Approximate values from a learned model for known or invented materials (not first-principles results):

We ran ML-r2SCAN+U on W3Ge2O13 in No. 2 and found that its electronic part of the relative permittivity (ε_el) is 4.6.
We ran ML-r²SCAN on Ag2TiI4F2 in No. 2 and found that its electronic part of the relative permittivity (ε_el) is 5.6.
When MgSn2Si2O7 in No. 136 is calculated with ML-r²SCAN, the electronic dielectric permittivity ε_el (r2SCAN meta-GGA) is 3.7.
We ran ML-r²SCAN on Bi2Ag5Sb3Se10 in No. 15 and found that its electronic part of the relative permittivity (ε_el) is 20.
When CrIn2S3O3 in P-1 is calculated with ML-r2SCAN+U and HSE06, the electronic part of the relative permittivity (ε_el) is 5.7.
When GaZnScO4 in No. 160 is calculated with ML-HSE06, on the structure from r2SCANh, the electronic contribution to the relative permittivity at the HSE06 level is 3.8.
We ran ML-r²SCAN on SnInAgSe4 in No. 129 and found that its electronic dielectric permittivity ε_el (r2SCAN meta-GGA) is 7.7.
We ran ML-PBEsol+U on Al2La5Sr2N4F13 in No. 3 and found that its electronic part of the relative permittivity (ε_el) is 3.9.
We ran ML-r²SCAN on ZrSb2O7 in Amm2 and found that its electronic dielectric permittivity ε_el (r2SCAN meta-GGA) is 4.1.
We ran ML-HSE on ZnNiTeO6 in P-31c and found that its electronic part of the relative permittivity (ε_el) is 5.6.
When Ni3Sn3Ge6Se11S4 in P-1 is calculated with ML-HSE, the electronic part of the relative permittivity (ε_el) is 10.
When Re2Lu3O10 in No. 12 is calculated with ML-r2SCAN and HSE06, the electronic part of the relative permittivity (ε_el) is 5.7.